Machine-learning estimates, not calculations

estimated DFT-HSE06 predicts that the (Lu_{B} + Li_{B}) complex in c-boron nitride has a binding energy (positive if they attract) (Li_B(0) + Lu_B(+1) → Li_B–Lu_B(+1)) of 2.07 eV.
estimated DFT-r2SCAN predicts that Zn diffusing interstitially in carbon [Fd-3m, cubic] (diamond-cubic, 2+ charge state) has a migration barrier of 1.51 eV.
ML-predicted DFT-HSE06 predicts that the (Be_{In} + Be_{In}) complex in bixbyite indium oxide has a binding energy (positive if they attract) (Be_In(0) + Be_In(0) → Be_In–Be_In(0)) of 0.96 eV.
ML-estimated DFT-HSE06 gives the (Vac_{O} + Ba_{Hf}) complex in ferroelectric orthorhombic hafnium oxide a binding energy (positive if they attract) (Ba_Hf(0) + v_O(+2) → Ba_Hf–v_O(+2)) of 1.6 eV.
ML-DFT-HSE06 gives P migration by the interstitial mechanism in Si2N2O [Cmc21] (orthorhombic, charge +5) a migration barrier of 2.03 eV.
ML-predicted DFT-HSE06 predicts that C on In's site next to C on P's site in zinc-blende InP [F-43m] has a binding energy (positive if they attract) (between neutral defects) of 2.1 eV.
ML-DFT-HSE06 predicts that the (Mn_{Al} + As_{N}) complex in wurtzite aluminum nitride [P63mc, hexagonal] has a binding energy (positive if they attract) (As_N(0) + Mn_Al(+1) → As_N–Mn_Al(+1)) of 1.36 eV.
ML-predicted DFT-HSE06 gives interstitial Be next to interstitial O in wurtzite GaN [P63mc] (remark: shallow levels aren't counted) a transition level above valence band (+2/0) of 1.61 eV.
surrogate DFT-HSE06 gives the (Zn_{Si} + Be_{Si}) complex in 4H-silicon carbide [P63mc, hexagonal] (remark: shallow levels aren't counted) a transition level above valence band (-1/-2) of 0.87 eV.
ML-DFT-HSE06 predicts that the (O_{i} + Sn_{Al}) complex in α-alumina [R-3c, rhombohedral] has a binding energy (positive if they attract) (Sn_Al(+1) + O_i(-2) → Sn_Al–O_i(-1)) of 1.35 eV.
surrogate DFT-HSE06 predicts that the (Cr_{i} + I_{O}) complex in wurtzite zinc oxide [P63mc, hexagonal] has a binding energy (positive if they attract) (I_O(+1) + Cr_i(+1) → I_O–Cr_i(+2)) of -0.46 eV.
estimated DFT-HSE06 gives the (S_{O} + Fe_{Si}) complex in α-quartz silica (remark: shallow levels aren't counted) a transition level below conduction band (+2/+1) of 6.86 eV.
ML-estimated DFT-HSE06 predicts that the (Si_{i} + Cr_{i}) complex in diamond cubic silicon has a binding energy (positive if they attract) (between neutral defects) of 2.28 eV.
ML-DFT-HSE06 predicts that the (Ti_{Ga} + C_{Ga}) complex in β-gallium oxide has a binding energy (positive if they attract) (C_Ga(+1) + Ti_Ga(+1) → C_Ga–Ti_Ga(+2)) of 0.07 eV.
ML-estimated DFT-HSE06 gives the (H_{i} + Li_{B}) complex in cubic boron arsenide [F-43m, cubic] (remark: shallow levels aren't counted) a transition level above valence band (0/-1) of 0.59 eV.
ML-predicted DFT-HSE06 predicts that the (Re_{Zr} + Mn_{Zr}) complex in HZO [Pc, monoclinic] (an ordered alloy) has a binding energy (positive if they attract) (Mn_Zr(-1) + Re_Zr(+1) → Mn_Zr–Re_Zr(0)) of 0.72 eV.
ML-predicted DFT-HSE06 predicts that the (Y_{Ga} + As_{Ga}) complex in zinc-blende gallium arsenide (remark: shallow levels aren't counted) has a transition level above valence band (+2/+1) of 0.48 eV.
estimated DFT-r2SCAN predicts that Mn diffusing interstitially in titanium dioxide [P42/mnm, tetragonal] (rutile, 1+ charge state) has a migration barrier of 1.16 eV.
ML-DFT-r2SCAN predicts that Ta diffusing interstitially in tungsten diselenide [P63/mmc, hexagonal] (bulk 2H, 1+ charge state) has a migration barrier of 1.72 eV.
ML-DFT-HSE06 predicts that the (Cu_{i} + Ta_{Si}) complex in hafnium silicate [I41/amd, tetragonal] has a binding energy (positive if they attract) (Ta_Si(-1) + Cu_i(+1) → Ta_Si–Cu_i(0)) of 1.77 eV.
ML-predicted DFT-HSE06 predicts that the (Li_{i} + P_{O}) complex in monoclinic zirconia has a binding energy (positive if they attract) (Fermi level at mid-gap) of 0.47 eV.
ML-estimated DFT-HSE06 predicts that the (Na_{Si} + Na_{Si}) complex in beta-silicon nitride [P63/m, hexagonal] (remark: shallow levels aren't counted) has a transition level above valence band (+1/0) of 0.39 eV.
surrogate DFT-r2SCAN gives As migration by the interstitial mechanism in CaF2 [Fm-3m] (fluorite-type, charge +3) a migration barrier of 1.92 eV.
ML-DFT-HSE06 gives P on Si's site next to interstitial Cu in zinc-blende SiGe [F-43m] (an ordered alloy) a binding energy (positive if they attract) (Fermi level at the valence band's top) of -0.28 eV.